Estimates, from a fitted model

For each compound: ML-estimated electron work function [eV]; ML-estimated heat of formation [eV/atom]; ML-estimated average volume per atom [Å^3]
WS1.8O0.2 [P6_3/mmc] is 5.09 -0.93 17.52
KHgTi3S3N3 is 4.32 -1.22 18.22
La0.82Sr0.18B6 is 2.52 -0.51 10.34
SrB4 is 2.86 -0.43 11.24
NiEu is 2.87 -0.21 23.3
AgH is 4.53 0.19 11.25
Cu0.12Ag0.88In5S8 is 4.98 -0.68 22.8
K3CaO2 is 2.15 -1.63 25.6
P4Se3 is 4.90 -0.10 26.2
Al1.8La0.2O3 is 5.07 -3.50 9.47
Ni3O12STe3 is 5.49 -1.30 12.93
Yb0.5Ba0.5B6 is 2.93 -0.47 10.09
Ti0.55Ta0.45C is 4.00 -0.93 10.64
CsNi2As2 is 1.29 -0.46 22.8
Nb2SiS4 [P2_1/c] is 4.77 -1.14 18.72
LuZn13 is 4.24 -0.19 15.57